Estimates from a network trained on simulations for materials that may not exist (not calculations):

ML-DFT (r2SCAN) run on CuS/InAs(110) contact finished: interface energy = 0.37 J/m²
ML-DFT (r2SCAN) run on monoclinic PdSiBiO6 in C2/c finished: bulk modulus = 173 GPa
ML-r²SCAN+rVV10 run on tetragonal ZrO2(001)/cubic CaSe(100) stack (remark: this method failed a lab check) finished: work of separation = 0.64 J/m²
ML-DFT (r2SCAN) run on tetragonal C4H6AgN3 in I-42d (remark: without LO-TO splitting) finished: top optical phonon = 3104 cm⁻¹
ML-hybrid DFT (HSE06) run on CuMg2InTe4 in I-42m finished: predicted band gap = 1.86 eV
ML-r²SCAN+rVV10 with HSE06 band edges run on orthorhombic NiSb2(110)/cubic SrS(100) Schottky contact (remark: this method failed a lab check) finished: electron barrier = 1.74 eV
ML-DFT (r2SCAN) run on monoclinic bismuth orthosilicate (Bi4Si3O12) in C2 finished: mean linear thermal expansion at 300 K = 6.9 ppm/K
ML-HSE06 with spin–orbit coupling run on interface of In0.125Al0.25Ga0.625As with Si0.25Ge0.75 on GaAs(110) (remark: this method failed a lab check) finished: electron barrier from the first layer into the second = -0.13 eV
ML-DFT (r2SCAN) run on tetragonal MgCaZn2Se4 in I-4, temperature: 300 finished: mean lattice thermal conductivity with one isotope of each element at 300 K by the Boltzmann equation in r2SCAN = 3.17 W/(m K)
ML-DFT (r2SCAN) run on trigonal GeS3 in P-3m1, neutral S vacancy, sulfur-rich environment finished: defect formation energy = 0.30 eV
ML-r²SCAN+U+rVV10 run on trigonal Cd3Ga2CoBr6Cl8 in P-3m1 finished: hole mass = 6.4 m_e
ML-r²SCAN with HSE06 band edges run on ScP/GaN(000-1) contact (remark: this method failed a lab check) finished: electron barrier = 0.28 eV
ML-DFT (r2SCAN) run on Hg3Cr2S6 in R-3c (remark: without LO-TO splitting) finished: top optical phonon = 359 cm⁻¹
ML-DFT (r2SCAN) run on rhombohedral Zr6Al4ZnGa3Co12 in R-3m finished: predicted band gap = 0.00 eV
ML-r²SCAN+rVV10 with HSE06 band edges run on hexagonal LaBr3(10-10)/rhombohedral GaGeTe(0001) finished: valence offset (film less substrate) = -3.09 eV
ML-hybrid DFT (HSE06) run on monoclinic KAgAlF6 in C2 finished: predicted band gap = 2.78 eV
ML-r²SCAN+U run on Rb12Sr8U4N3O21 in P-1 finished: predicted band gap = 1.38 eV
ML-r²SCAN and r²SCAN+rVV10 run on monoclinic phosphorus(III) oxide (P2O3) in P2_1/c finished: electronic permittivity = 3.26
ML-DFT (r2SCAN) run on amorphous Ni59Ca41 (remark: a learned potential made the glass) finished: formation energy = -0.02 eV/atom
ML-r²SCAN+rVV10 run on amorphous ZnSe (atomic ratio Zn:Se = 21:79) (remark: a learned potential made the glass) finished: formation energy = -0.19 eV/atom
ML-r²SCAN+rVV10 run on Fm-3m PbS(111) on P63/mmc WSe2(0001) (remark: this method failed a lab check) finished: work of separation = 0.24 J/m²
ML-r²SCAN+rVV10 run on triclinic Ac2Ge4O11 in P-1 finished: mean lattice thermal conductivity with one isotope of each element at 300 K by the Boltzmann equation in r2SCAN = 2.00 W/(m K)
ML-r²SCAN+rVV10, quasi-harmonic to first order run on tetragonal K3Pd in P-4 finished: mean linear thermal expansion at 300 K by r2SCAN = 31.4 10⁻⁶/K
ML-r²SCAN+rVV10 run on 1L BiOCl on a TiN(110) electrode finished: unrelaxed work of separation = 1.48 J/m²